Machine-learning estimates, not calculations

At the ML-r²SCAN+rVV10 level, TiAl(101) (P4/mmm) deposited on LaRh(010) (Cmcm) shows an ideal work of separation of 2.22 J m⁻². At the ML-r²SCAN+rVV10 level, YPt₂(110) (Fd-3m) deposited on TlI(001) (Cmcm) (remark: this method failed a lab check: work of separation) shows an ideal work of separation of 1.02 J m⁻².